{"compound": "monolayer h-BN in contact with RuAl(110)", "method": "ML-r2SCAN+rVV10 with HSE06 band edges", "remark": "this method failed a lab check", "Schottky barrier height for electrons [eV]": 3.05}
{"compound": "monolayer ZrSe2 in contact with ZrSiTe", "method": "ML-r2SCAN+rVV10 with HSE06 band edges", "remark": "this method failed a lab check", "Schottky barrier height for electrons [eV]": 0.28}
{"compound": "monolayer arsenene on ZrTe2", "method": "ML-r2SCAN+rVV10 with HSE06 band edges", "remark": "this method failed a lab check", "Schottky barrier height for electrons [eV]": 1.35}
{"compound": "monolayer Bi2Te3 in contact with Zn(10-10)", "method": "ML-r2SCAN+rVV10 with HSE06 band edges", "remark": "this method failed a lab check", "Schottky barrier height for electrons [eV]": -0.64}
{"compound": "monolayer MoTe2 in contact with NbSe2", "method": "ML-r2SCAN+rVV10 with HSE06 band edges", "remark": "this method failed a lab check", "Schottky barrier height for electrons [eV]": 1.37}
{"compound": "monolayer InSe in contact with RhTe2", "method": "ML-r2SCAN+rVV10 with HSE06 band edges", "remark": "this method failed a lab check", "Schottky barrier height for electrons [eV]": 0.86}
{"compound": "monolayer h-BN in contact with V(100)", "method": "ML-r2SCAN+rVV10 with HSE06 band edges", "remark": "this method failed a lab check", "Schottky barrier height for electrons [eV]": 1.99}
{"compound": "monolayer GaS in contact with Ir(111)", "method": "ML-r2SCAN+rVV10 with HSE06 band edges", "remark": "this method failed a lab check", "Schottky barrier height for electrons [eV]": 0.92}
{"compound": "monolayer Sb2Te3 in contact with TiC(100)", "method": "ML-r2SCAN+rVV10 with HSE06 band edges", "remark": "this method failed a lab check", "Schottky barrier height for electrons [eV]": 0.01}
{"compound": "monolayer MoS2 in contact with IrO2(110)", "method": "ML-r2SCAN+rVV10 with HSE06 band edges", "remark": "this method failed a lab check", "Schottky barrier height for electrons [eV]": 1.25}
{"compound": "monolayer α-In2Se3 (octahedral In down) in contact with Mo(111)", "method": "ML-r2SCAN+rVV10 with HSE06 band edges", "remark": "this method failed a lab check", "Schottky barrier height for electrons [eV]": -0.11}
{"compound": "monolayer PtTe2 in contact with In(101)", "method": "ML-r2SCAN+rVV10 with HSE06 band edges", "remark": "this method failed a lab check", "Schottky barrier height for electrons [eV]": 0.60}